Surrogate-model predictions for materials that may not exist (not simulated directly)

| formula | symmetry | functional | ε(0) |
|---|---|---|---|
| Ca2Ta3Cl9 | C2/m | ML-r2SCAN | 6.13 |
| Br3CdK | No. 221 | ML-r2SCAN and r2SCAN+rVV10 | 15.3 |
| F6FeTl | No. 163 | ML-r2SCAN and HSE06 | 8.4 |
| F2LiMnO8P2V | No. 1 | ML-r2SCAN+U and HSE06 | 12.6 |
| Al2CuNaS4 | No. 31 | ML-r2SCAN | 7.3 |
| Er3Ge3PrRh2S9 | No. 2 | ML-r2SCAN | 23.7 |
| YOCl | P4/nmm | ML-r2SCAN | 14.2 |
| F18Hf2Pd3Zr | No. 16 | ML-PBE0 | 6.21 |
| MoO7RhTa | No. 5 | ML-r2SCAN and r2SCAN+rVV10 | 24.4 |
| CuGe2O7Ra2 | No. 113 | ML-r2SCAN+U, with HSE06's ε∞ | 9.9 |
| CuGaO2 | No. 167 | ML-r2SCAN | 10.1 |
| AsSbSr3 | No. 221 | ML-r2SCAN and r2SCAN+rVV10 | 30.7 |
| Al2Cl6Hg3MnTe2 | No. 2 | ML-HSEsol | 9.0 |
| Zn2Mn(OH)6 | P21/c | ML-r2SCAN+U, with HSE06's ε∞ | 8.8 |
| AsCdPSn | No. 24 | ML-r2SCAN and r2SCAN+rVV10 | 15.2 |
| Mn4O15Sr7 | No. 139 | ML-r2SCAN+U and HSE06 | 25.8 |
| Al10O19Si2 | No. 36 | ML-r2SCAN | 6.40 |
| Gd4Al2O9 | P21/c | ML-r2SCAN | 14.6 |
| K2MnTe2 | Ibam | ML-r2SCAN+rVV10 and HSE06 | 6.8 |
| Ba3Ca2O5 | I41/acd | ML-r2SCAN | 30.5 |
| ClH3Li4O3 | No. 11 | ML-r2SCAN | 4.54 |
| K2Sn2O3 | R-3m | ML-r2SCAN | 9.7 |
| Sr6CdC(BO3)6 | P1 | ML-r2SCAN | 9.7 |
| Fe3S10SiTa2 | No. 8 | ML-r2SCANh | 12.1 |
| La2O11Se4 | No. 15 | ML-r2SCAN | 12.0 |
| N5NbNiTi2 | No. 2 | ML-r2SCAN | 71 |
| H2K3NO3Ti | No. 2 | ML-r2SCAN | 7.3 |
| Lu4O8Sn | No. 12 | ML-r2SCANh | 12.0 |
| NbO5P | No. 14 | ML-r2SCAN+U and HSE06 | 14.0 |
| Mg3AlAs3 | Pnma | ML-r2SCAN | 22.1 |
| Hf2GeO6 | P-1 | ML-r2SCAN and r2SCAN+rVV10 | 13.7 |
| BeCd3Se4 | No. 10 | ML-r2SCAN+rVV10 | 10.1 |